Estimates for ideal, clean interfaces

Within estimated r2SCAN+rVV10, a cubic Ba2MgWO6 (100)/tetragonal Sr2TiO4 (001) stack is found to have a work of separation of 2.77 J/m².

a tetragonal RuO2 (100)/orthorhombic HfGe2 (021) stack was studied in estimated r2SCAN+rVV10, where its work of separation equals 2.51 J/m².

Within estimated r2SCAN+rVV10, a hexagonal Pr (0001)/hexagonal Er (0001) stack is found to have a work of separation of 2.15 J/m².

Within estimated r2SCAN+rVV10, a cubic Cs (110)/monoclinic Nb2Se3 (10-1) stack is found to have a work of separation of 0.87 J/m².

Within estimated r2SCAN+rVV10, a cubic Cu (111)/cubic PdCu3 (111) stack is found to have a work of separation of 3.76 J/m².

Within estimated r2SCAN+rVV10, a cubic TbZn (111)/orthorhombic RuAl2 (111) stack (remark: this method failed a lab check: work of separation) is found to have a work of separation of 2.79 J/m².

P6/mmm LaZn5(10-10) on P63/mmc TiSe(10-10) was studied in estimated r2SCAN+rVV10, where its work of separation equals 1.33 J/m².

P21212 Pd7Se4(010) on P63mc CdSe(10-10) was studied in estimated r2SCAN+rVV10 (remark: this method failed a lab check: work of separation), where its work of separation equals 1.03 J/m².

a cubic Ni (100)/cubic YPt2 (111) stack was studied in estimated r2SCAN+rVV10, where its work of separation equals 3.63 J/m².

a rhombohedral PdCoO2 (01-15)/cubic HfN (100) stack was studied in estimated r2SCAN+rVV10, where its work of separation equals 3.15 J/m².

Within estimated r2SCAN+rVV10, Pm-3m SrMg(110) on I4/m Ti5Se4(110) is found to have a work of separation of 1.19 J/m².

Within estimated r2SCAN+rVV10, a hexagonal Zr5Ge3 (10-10)/cubic FeS2 (100) stack (remark: this method failed a lab check: work of separation) is found to have a work of separation of 2.98 J/m².

Within estimated r2SCAN+rVV10, a hexagonal Ru (10-10)/rhombohedral KErTe2 (0001) stack (remark: this method failed a lab check: work of separation) is found to have a work of separation of 0.54 J/m².

Within estimated r2SCAN+rVV10, P42/mnm TiO2(100) on F-43m InAs(110) is found to have a work of separation of 0.3 J/m².

Within estimated r2SCAN+rVV10, an orthorhombic InBr (010)/cubic CaS (100) stack is found to have a work of separation of 0.38 J/m².

Within estimated r2SCAN+rVV10, F-43m AgI(110) on Fm-3m PbTe(110) is found to have a work of separation of 0.57 J/m².

a tetragonal TiAl3 (001)/tetragonal HfSiS (001) stack was studied in estimated r2SCAN+rVV10, where its work of separation equals 1.46 J/m².

Within estimated r2SCAN+rVV10, a Pt3Sn (111)/WSi2 (001) stack (remark: this method has passed no lab check, and failed one on pairs that react) is found to have a work of separation of 3.56 J/m².

a cubic SrMg (100)/orthorhombic Zr3AlN (001) stack was studied in estimated r2SCAN+rVV10, where its work of separation equals 2 J/m².

a NiAl (110)/Ti-ended Ti2SnC (0001) stack was studied in estimated r2SCAN+rVV10 (remark: this method has passed no lab check, and failed one on pairs that react), where its work of separation equals 4.13 J/m².

a tetragonal CoGa3 (001)/tetragonal CuAu (101) stack was studied in estimated r2SCAN+rVV10, where its work of separation equals 2.54 J/m².

Within estimated r2SCAN+rVV10, Fm-3m Au(100) on I4/mmm Ba4As2O(110) (remark: this method failed a lab check: work of separation) is found to have a work of separation of 1.34 J/m².

Within estimated r2SCAN+rVV10, P4/nmm InBi(001) on Fm-3m YH2(110) is found to have a work of separation of 1.2 J/m².

a tetragonal Pd4S (100)/tetragonal MnF2 (110) stack was studied in estimated r2SCAN+rVV10 (remark: this method failed a lab check: work of separation), where its work of separation equals 0.78 J/m².